{"formula": "AgPu2", "sg": "I4/mmm, #139", "case": "(103) slab", "xc": "ML-r²SCAN", "surface energy [J/m²]": 0.97}
{"formula": "amorphous Si0.51Al0.34La0.15O0.603N0.768", "xc": "ML-r2SCAN+rVV10", "remark": "a learned potential made the glass", "Young's modulus [GPa]": 154}
{"formula": "AlPS4", "sg": "I-4", "case": "interstitial S", "xc": "ML-r2SCAN with HSE06 band edges", "remark": "further charges may be stable", "transition level above valence band (+1/0) [eV]": 0.65}
{"formula": "MgCu2SiSeS3", "sg": "Cm, #8", "case": "F(Se) center, at the chemical potential limit most favorable to the defect", "xc": "ML-r2SCAN with HSE06 band edges", "remark": "further charges may be stable", "formation energy with Fermi level in mid gap [eV]": 2.17}